Surrogate-model predictions

trigonal Ti6O(0001)/β′-TaRu(101) interface; estimated r²SCAN+rVV10; work of separation (WoS) 4.65 J/m²
tetragonal CuAl2(211)/L12 VIr3(100) interface; estimated r²SCAN+rVV10; work of separation (WoS) 5.17 J/m²